According to ML-DFT-HSE06, the (101) surface of Sr2CaSi2O7 [P41212] (from the bulk band edges) has an ionization energy of 6.96 eV.
According to ML-DFT-r2SCAN, the (10-16) surface of Sr3(BO3)P [P63/mmc] (from the bulk band edges) has an ionization energy of 3.01 eV.
At the ML-DFT-HSE06 level, a (011)-oriented surface of As₂PbO₄ [No. 47] (from the bulk band edges) shows an ionization energy of 6.09 eV.
At the ML-r2SCAN+U+rVV10 level, a (112̄2)-oriented surface of Rb₂GeF₆ (rubidium hexafluorogermanate) [No. 186] (from the bulk band edges) shows an ionization energy of 9.25 eV.
According to ML-DFT-HSE06, a (011̄2)-oriented surface of BaNi₃V₂O₈(OLi)₂ [No. 166] (from the bulk band edges) has an ionization energy of 6.65 eV.
According to ML-DFT-HSE06, a (001)-oriented surface of GeSiON₂ [No. 4] (from the bulk band edges) has an ionization energy of 8.81 eV.
At the ML-r2SCAN+U level, the (10-11) surface of NiGeF6 [R-3] (from the bulk band edges) shows an ionization energy of 10.10 eV.
According to ML-DFT-HSE06, a (010)-oriented surface of Ho₃GaO₆ [No. 36] (from the bulk band edges) (remark: 4f levels left out) has an ionization energy of 7.92 eV.
At the ML-DFT-HSE06 level, a (201̄)-oriented surface of YLi₃P₂S₈ [No. 15] (from the bulk band edges) shows an ionization energy of 6.60 eV.
According to ML-DFT-HSE06, the (20-1) surface of RbPrSe4 [C2] (from the bulk band edges) (remark: 4f levels left out) has an ionization energy of 4.67 eV.
According to ML-DFT-r2SCAN, a (111)-oriented surface of MnS (manganese(II) sulfide) [No. 225] (from the bulk band edges) has an ionization energy of 5.86 eV.
At the ML-DFT-HSE06 level, a (101̄)-oriented surface of Mg₃MnFe₄Mo₄O₁₆ [No. 8] (from the bulk band edges) shows an ionization energy of 4.79 eV.
At the ML-DFT-HSE06 level, a (010)-oriented surface of Ba₈Ra₄In₃Sb₃O₂₄ [No. 65] (from the bulk band edges) shows an ionization energy of 4.44 eV.
At the ML-r2SCAN+rVV10 level, a (116)-oriented surface of AgIn₂PS₂ [No. 119] (from the bulk band edges) shows an ionization energy of 5.50 eV.
At the ML-DFT-r2SCAN level, the (11-20) surface of BiSeI [P321] (from the bulk band edges) shows an ionization energy of 5.95 eV.
According to ML-DFT-r2SCAN, a (210)-oriented surface of Sr₂ZrTiO₆ [No. 225] (from the bulk band edges) has an ionization energy of 5.53 eV.
According to ML-DFT-HSE06, a (010)-oriented surface of RbLuF₄ [No. 14] (from the bulk band edges) has an ionization energy of 8.71 eV.
According to ML-DFT-HSE06, a (101̄)-oriented surface of Ca₃Se₂P₄ [No. 14] (from the bulk band edges) has an ionization energy of 4.70 eV.
According to ML-DFT-HSE06, a (011)-oriented surface of RbTiOF₄H [No. 2] (from the bulk band edges) has an ionization energy of 8.92 eV.
At the ML-r2SCAN+rVV10 level, a (001)-oriented surface of Ca₂MnSe₃ [No. 63] (from the bulk band edges) shows an ionization energy of 5.36 eV.
According to ML-DFT-r2SCAN, a (101̄2)-oriented surface of TmZrSbO₆ [No. 163] (from the bulk band edges) (remark: 4f levels left out) has an ionization energy of 7.64 eV.
At the ML-DFT-HSE06 level, a (100)-oriented surface of La₄NdGa₉O₂₂ [No. 97] (from the bulk band edges) (remark: 4f levels left out) shows an ionization energy of 7.33 eV.
At the ML-DFT-HSE06 level, a (011̄1)-oriented surface of SiO₂ (silicon dioxide) [No. 152] (from the bulk band edges) shows an ionization energy of 10.17 eV.
According to ML-DFT-r2SCAN, a (010)-oriented surface of Li₃TaO₄ (lithium orthotantalate) [No. 15] (from the bulk band edges) has an ionization energy of 6.60 eV.
At the ML-DFT-r2SCAN level, a (101̄0)-oriented surface of La₃PtBS₇ [No. 173] (from the bulk band edges) shows an ionization energy of 5.23 eV.
According to ML-DFT-HSE06, a (001)-oriented surface of K₄OCl₂ [No. 139] (from the bulk band edges) has an ionization energy of 3.23 eV.
According to ML-DFT-HSE06, a (110)-oriented surface of MgAl₃SiAs₅ [No. 20] (from the bulk band edges) has an ionization energy of 5.59 eV.
According to ML-DFT-HSE06, a (001)-oriented surface of ScOF (scandium oxyfluoride) [No. 129] (from the bulk band edges) has an ionization energy of 9.20 eV.
At the ML-DFT-HSE06 level, the (101) surface of Ca3Ga2O6 [I4/mmm] (from the bulk band edges) shows an ionization energy of 5.74 eV.
At the ML-r2SCAN+rVV10 level, a (112̄0)-oriented surface of Ge₄S₃Se [No. 160] (from the bulk band edges) shows an ionization energy of 4.90 eV.
At the ML-r2SCAN+U level, a (100)-oriented surface of Ag₂VO(P₂O₇) [No. 14] (from the bulk band edges) shows an ionization energy of 6.78 eV.
At the ML-DFT-HSE06 level, a (102)-oriented surface of LiAlSe₂ (lithium aluminum selenide) [No. 122] (from the bulk band edges) shows an ionization energy of 6.91 eV.